Estimates, from a fitted model

For each compound: ML-estimated lattice parameter a [Å]; ML-estimated incompressibility [GPa]; ML-estimated highest zone-centre phonon frequency [THz]; ML-estimated mean atomic volume [Å³]
NaCrC2H8O8 [#121] = 9.3 29 95.8 9.57
Pb0.08Bi0.92 [#194] = 6.9 37 3.00 33.2
GdCuAsO [P4/nmm] = 3.80 100 12.7 16.09
BaSr2MgSi2O8 [P-3] = 5.69 110 29.3 13.12
TbAgO2 [P-421m] = 3.67 110 17.7 16.63
Ba3CuIr2O9 [#194] = 5.53 110 20.6 13.84
LaFe4Ni3O12 [Im-3] = 7.3 200 19.7 10.18
Ba0.8Sr0.2Zn11 [#141] = 10.4 69 7.08 17.07
RbNdTi2O6 [#221] = 3.97 150 22.9 12.40
Se3ZnH6O10 [#148] = 9.6 29 60.5 11.06
Ti3Ge [#223] = 5.27 120 9.63 16.21
Co7.4Fe1.6S8 [Fm-3m] = 8.5 110 11.3 14.60
CsScO2 [#141] = 3.94 66 18.6 18.71
Mg2NbFeO6 [#146] = 5.19 170 23.2 10.53
Sc0.57Ti0.43Al3 [#221] = 4.07 90 10.4 16.71
Cs1.74K0.26NiO2 [#139] = 5.08 26 19.9 25.5
Bi0.1109Cu0.881Ga5.4331Se7.575 [#111] = 5.57 45 8.20 23.8
Yb5Ga3 [P63/mcm] = 8.6 41 5.01 27.5
InPt5 [#216] = 5.12 240 5.92 15.72
Zn3Sb4H6O6 [#217] = 9.0 33 61.4 14.64
Pr2Ge3Co [#191] = 5.43 90 8.01 21.1
Ag3VTeSe3 [R3m] = 8.6 24 10.2 27.2
Ag7Se4 [#191] = 7.9 66 5.68 20.6
YBiPd0.51Pt0.49 [F-43m] = 6.8 100 5.12 24.3
Zr2Al0.9Sb0.1C [#194] = 3.38 130 17.2 17.12
NaZn2BBr2O3 [#155] = 5.00 30 38.2 20.6
Tl2Sn0.98Pb0.02I6 [#225] = 10.4 15 4.80 39.6
Sr8Ga16.82Si27Ge2.18 [#223] = 10.1 73 12.6 20.6
Yb4Si6Rh7 [#229] = 7.1 170 12.0 15.72
Tb3Nd0.128Ga1.472Fe0.1S7 [#173] = 10.6 73 11.7 21.8
Al14TiCo5HO28 [#164] = 6.8 200 29.5 9.38
Li2Te0.1S0.9 [#225] = 6.4 38 12.7 16.41